Crystal & Theory & Remark & Electron barrier [eV] \\
\hline
Co(0001)/MoSi2N4 monolayer contact & ML-r2SCAN+rVV10 with HSE06 band edges & this method failed a lab check & 0.40 \\
monolayer MoTe2 on Re(0001) & ML-r2SCAN+rVV10 with HSE06 band edges & this method failed a lab check & 0.60 \\
WSi2(110)/PtS2 monolayer contact & ML-r2SCAN+rVV10 with HSE06 band edges & this method failed a lab check & 1.09 \\
Ir(110)/WS2 monolayer contact & ML-r2SCAN+rVV10 with HSE06 band edges & this method failed a lab check & 0.94 \\
monolayer Bi2Se3 on Nb(110) & ML-r2SCAN+rVV10 with HSE06 band edges & this method failed a lab check & -0.42 \\
monolayer BiOCl on Mo(110) & ML-r2SCAN+rVV10 with HSE06 band edges & this method failed a lab check & -0.43 \\
Mg(0001)/WSSe monolayer (Se side down) contact & ML-r2SCAN+rVV10 with HSE06 band edges & this method failed a lab check & 0.66 \\
monolayer MoSSe (S side down) on VTe2 & ML-r2SCAN+rVV10 with HSE06 band edges & this method failed a lab check & 0.53 \\
Zn(10-10)/WSSe monolayer (Se side down) contact & ML-r2SCAN+rVV10 with HSE06 band edges & this method failed a lab check & 1.03 \\
monolayer BiOI on HfTe2 & ML-r2SCAN+rVV10 with HSE06 band edges & this method failed a lab check & 0.05 \\
NiSi2(111)/MoSi2N4 monolayer contact & ML-r2SCAN+rVV10 with HSE06 band edges & this method failed a lab check & 0.83 \\
NbS2/ZrNCl monolayer contact & ML-r2SCAN+rVV10 with HSE06 band edges & this method failed a lab check & 1.65 \\